# Predictions of a model fitted to DFT for possibly hypothetical materials (not calculations)

Compound  Symmetry  System  Theory  Remark  Result
GaAl2Sb3  Cc  Lu on Ga's site, in the growth that favours it most  ML-r2SCAN+rVV10 with HSE06 band edges  further charges may be stable  formation energy with Fermi level in mid gap 2.05 eV
PdZr$_{2}$  I4/mmm  pair of Pd_Zr and Zr_Pd antisite defects, charge: 0  ML-r²SCAN  -  energy to exchange two nearby atoms 2.00 eV
Sb$_{2}$OSe$_{2}$  R3m  native selenium interstitial, in the growth that favours it most  ML-r2SCAN+rVV10 with HSE06 band edges  further charges may be stable  formation energy with Fermi level in mid gap 1.59 eV
MoN contact on diamond (100)  -  -  ML-r²SCAN  -  interface energy 0.99 J/m²
Au8Cu8Ga15SbO32  P-4  -  ML-r2SCANh  -  estimated band gap 0.84 eV
In$_{0.125}$Al$_{0.6875}$Ga$_{0.1875}$As–In$_{0.125}$Al$_{0.875}$As$_{0.125}$P$_{0.875}$ heterointerface, pseudomorphic on In$_{0.25}$Al$_{0.75}$P(001)  -  -  ML-HSE06 + SOC  this method failed a lab check  hole barrier from the first layer into the second 0.65 eV
CrNb$_{4}$Si$_{3}$  I4/mcm  -  ML-r²SCAN  -  bulk modulus 189 GPa
Sn$_{3}$AlIr$_{4}$La$_{2}$  P$\bar{4}$m2  -  ML-r²SCAN  -  plasma frequency 3.50 eV
gallium(II) telluride  C2/m  -  ML-r2SCAN and r2SCAN+rVV10  -  static dielectric constant 11.0
a-Te$_{20.8}$Bi$_{11.1}$Ga$_{3.9}$O$_{64.2}$  -  -  ML-r²SCAN  a learned potential made the glass  static dielectric constant 22.0
Ru$_{4}$Mn$_{2}$MgO$_{11}$  P6mm  -  ML-r2SCAN+U  -  plasma frequency 0.84 eV
hexagonal LaSeF (10$\bar{1}$0)/monoclinic Al$_{2}$O$_{3}$ (100) heterojunction  -  -  ML-r2SCAN+rVV10 with HSE06 band edges  -  valence offset (film less substrate) 2.22 eV
amorphous silver-germanium-tellurium (17 at.% Ag, 29 at.% Ge and 54 at.% Te)  -  -  ML-r2SCAN+rVV10  a learned potential made the glass  formation energy 0.04 eV/atom
B$_{2}$GeO$_{5}$  I4$_{1}$/amd  -  ML-HSE  -  estimated band gap 6.19 eV
Ru$_{3}$Pd$_{2}$IrCo$_{3}$  P6/mmm  -  ML-GGA-PBEsol  -  resistivity at 300 K 24.6 μΩ cm
Pd$_{3}$Bi$_{2}$Ba  P6/mmm  (21$\bar{3}$1) surface plane  ML-r²SCAN  -  surface energy 0.64 J/m²
Hg$_{4}$Ni$_{4}$CoSr$_{2}$S$_{2}$F$_{18}$  P$\bar{1}$  -  ML-r2SCAN+U  -  shear modulus 24.2 GPa
Sc3AlSn4Au4S12  Pnma  -  ML-DD-RSH-CAM with spin-orbit coupling  -  estimated band gap 1.37 eV
MgSiTeO$_{6}$  P312  (0001) surface plane  ML-r²SCAN  -  ionization potential 6.59 eV
ZnAgSCl  Pmma  -  ML-HSE  -  electronic permittivity 4.21
Fe$_{3}$RuSe$_{12}$  P$\bar{6}$m2  (0001) surface plane  ML-RPBE  -  adsorption energy of OH by RPBE 0.86 eV
C$_{8}$H$_{13}$NO$_{3}$  P$\bar{1}$  -  ML-r²SCAN  -  electronic permittivity by r2SCAN 2.51
C2/c NdB3O6(10-1) on Fm-3m Li2S(110), fit 3  -  -  ML-r2SCAN+rVV10 with HSE06 band edges  4f levels left out  valence offset (film less substrate) -1.97 eV
ZnVNb$_{2}$  Fm$\bar{3}$m  (210) surface plane  ML-r2SCAN+rVV10  -  work function 4.06 eV